# Approximate values from a learned model for known or invented materials (not first-principles results)

Within ML-r²SCAN shifted to the HSE06 gap with spin–orbit coupling, tetragonal KBiWO8Se [I-4] is found to have an ideal solar cell efficiency for a 0.5 μm thick absorber with direct absorption only of 0.0 %. Within ML-r²SCAN+U shifted to the HSE06 gap, cubic lanthanum manganese gallium oxide LaMn3Ga4O12 [Im-3] is found to have an ideal solar cell efficiency for a 0.5 μm thick absorber with direct absorption only of 0.0 %. LiHgUCl6 [P312] was studied in ML-r²SCAN shifted to the HSE06 gap with spin–orbit coupling, where its ideal solar cell efficiency for a 0.5 μm thick absorber with direct absorption only equals 21.9 %. Within ML-r²SCAN shifted to the HSE06 gap, rhombohedral BaCd2P2O8 [R-3] is found to have an ideal solar cell efficiency for a 0.5 μm thick absorber with direct absorption only of 0.0 %. Within ML-r²SCAN+rVV10 shifted to the HSE06 gap, monoclinic cesium bismuth chloride Cs3BiCl6 [C2/c] is found to have an ideal solar cell efficiency for a 0.5 μm thick absorber with direct absorption only of 0.0 %. Within ML-r²SCAN+U shifted to the HSE06 gap, monoclinic cesium nickel tungsten oxide Cs2Ni2W3O12 [C2/c] is found to have an ideal solar cell efficiency for a 0.5 μm thick absorber with direct absorption only of 0.0 %. rhombohedral Ra2PI [R-3m] was studied in ML-r²SCAN+rVV10 shifted to the HSE06 gap, where its ideal solar cell efficiency for a 0.5 μm thick absorber with direct absorption only equals 22.1 %. cubic ordered Mg0.25Cd0.75Se [P-43m] was studied in ML-r²SCAN+rVV10 shifted to the HSE06 gap, where its ideal solar cell efficiency for a 0.5 μm thick absorber with direct absorption only equals 20.4 %.